# Properties predicted by machine learning for materials that may not exist

When glassy In–Zn–O (38.7 at.% In, 1.6 at.% Zn and 59.7 at.% O) is calculated with ML-r2SCAN+rVV10 (remark: a learned potential made the glass), the density is 6.87 g/cm^3.
When a Mo5S8(10-10) slab (No. 194) is calculated with ML-r²SCAN, the E_vac − EF is 4.96 eV.
When Ga32HfP31 (P-43m) is calculated with ML-r2SCAN+rVV10, the compression modulus is 88 GPa.
When amorphous Te29Ge32As7Se32 is calculated with ML-r2SCAN+D3 (remark: a learned potential made the glass), the per-atom formation energy is -0.03 eV/atom.
When TiOs on CdTe(001) is calculated with ML-r²SCAN, the γ_int is 1.18 J/m2.
When ordered Cs0.75Li0.25Sn (No. 84) is calculated with ML-GGA-PBEsol, the formation energy from the elements is -0.30 eV/atom.
We ran ML-r2SCAN+rVV10 on melt-quenched amorphous GaSc (atomic ratio Ga:Sc = 55:45) (remark: a learned potential made the glass) and found that its density is 4.96 g/cm^3.
We ran ML-r2SCAN with HSE06 band edges on fluorine on the oxygen site (F_{O}) in PbZrO4 (No. 65) (in the growth limit that most favours this defect) (remark: further charges may be stable) and found that its E_form (EF at midgap) is -0.58 eV.
When a fluorine monovacancy (V_{F}) in ScSr2As2F (No. 62) is calculated with ML-r2SCAN with HSE06 band edges (remark: further charges may be stable), the trap level Et − Ev (+/0) is 1.23 eV.
We ran ML-HSE on AuYOSe (No. 129) and found that its electronic contribution to the dielectric constant is 7.75.
When MnTi11Sr5O29 (No. 1) is calculated with ML-r2SCANh, the electronic contribution to the dielectric constant is 4.36.
When the BaSnO3/AgNbxSb1−xO3 (x = 0.25) interface, pseudomorphic on PbSnO3(001) is calculated with an ML model of a dielectric-dependent hybrid + spin-orbit coupling (remark: this method failed a lab check), the Ec(AgNb0.25Sb0.75O3) - Ec(BaSnO3) is -0.48 eV.
When glassy Si–Ca–O–N (30.1 at.% Si, 13.5 at.% Ca, 21.4 at.% O and 34.9 at.% N) is calculated with ML-r²SCAN (remark: a learned potential made the glass), the low-frequency dielectric constant is 10.1.
We ran ML-r²SCAN on MgNd6Al5Hf3O24 (Cm) and found that its electronic contribution to the dielectric constant is 5.41.
When the LaSi2/Ge(001) contact is calculated with ML-r2SCAN with HSE06 band edges (remark: this method failed a lab check), the barrier height ΦBn is 0.39 eV.
We ran ML-r2SCAN+rVV10 with HSE06 band edges on tungsten on the rhenium site (W_{Re}) in Re3Ta3Si4C8 (No. 181) (in the growth limit that most favours this defect) (remark: further charges may be stable) and found that its E_form (EF at midgap) is 0.35 eV.